(130) La<sub>2</sub>Tl<sub>5</sub>Nb<sub>3</sub> surface (Cmmm, orthorhombic); an ML model of the study of adsorption in HSE06 (starting from r2SCAN's structures); oxygen adsorption energy calculated with the HSE06 hybrid functional -2.16 eV
RhSc (P213), (110) surface; an ML model of the study of adsorption in HSE06 (starting from r2SCAN+rVV10's structures); oxygen adsorption energy calculated with the HSE06 hybrid functional -2.11 eV
(010) TiBN<sub>2</sub> surface (Pmc2<sub>1</sub>, orthorhombic); ML-RPBE; RPBE adsorption energy of H -0.05 eV
(11-21) YPd<sub>3</sub>Cu<sub>2</sub> surface (P6/mmm, hexagonal); ML-BEEF-vdW, on RPBE's structures; C adsorption energy (BEEF-vdW) 2.71 eV
(11-21) Ti<sub>5</sub>SiSb<sub>3</sub> surface (P6<sub>3</sub>/mcm, hexagonal); an ML model of the study of adsorption in HSE06 (starting from r2SCAN+rVV10's structures); hydrogen adsorption energy calculated with the HSE06 hybrid functional -1.13 eV
(10-1) Ti<sub>12</sub>Nb<sub>3</sub>Cr<sub>2</sub>CN<sub>19</sub> surface (C2/m, monoclinic); an ML model of the study of adsorption in HSE06+D4 (starting from r2SCAN's structures); energy change on hydrogen adsorption using the HSE06 hybrid functional with Grimme's D4 dispersion -0.39 eV
(010) Ta<sub>2</sub>BP surface (Cmcm, orthorhombic); an ML model of the study of adsorption in HSE06+D4 (starting from r2SCAN's structures); CO adsorption energy (HSE06+D4) -1.95 eV
(100) AgBi<sub>3</sub> surface (P-1, triclinic); ML-r2SCAN meta-GGA; H adsorption energy (r2SCAN) 0.52 eV
Fe4NPb(011) (Immm, No. 71); an ML model of the study of adsorption in HSE06+D4 (starting from r2SCAN's structures); OH adsorption energy (HSE06+D4) -0.53 eV
(101) Sr<sub>4</sub>Al<sub>7</sub>Cu<sub>3</sub>IrPd<sub>5</sub> surface (Ima2, orthorhombic); ML-RPBE; RPBE adsorption energy of O -1.53 eV
(001) Co<sub>2</sub>Hf<sub>9</sub>O<sub>13</sub> surface (C2/m, monoclinic); ML-RPBE; RPBE adsorption energy of O -1.43 eV
(100) Sr<sub>3</sub>AlN<sub>3</sub> surface (P2<sub>1</sub>/c, monoclinic); ML-BEEF-vdW, on RPBE's structures; H adsorption energy (BEEF-vdW) -0.74 eV
Ba2MoAs3 (Cmce), (010) surface; ML-r2SCAN meta-GGA; O adsorption energy (r2SCAN) -0.47 eV
(20-1) Hf<sub>3</sub>Au<sub>2</sub>Al<sub>4</sub> surface (C2/m, monoclinic); an ML model of the study of adsorption in HSE06+D4 (starting from r2SCAN's structures); H<sub>2</sub>O adsorption energy (HSE06+D4) -1.02 eV
(001) MnFe<sub>3</sub>Ge<sub>2</sub> surface (Cmc2<sub>1</sub>, orthorhombic); an ML model of the study of adsorption in HSE06 (starting from r2SCAN's structures); oxygen adsorption energy calculated with the HSE06 hybrid functional -0.17 eV
(101) PtMoC<sub>2</sub> surface (Pnma, orthorhombic); an ML model of the study of adsorption in HSE06 (starting from r2SCAN's structures); OH adsorption energy (HSE06) -0.47 eV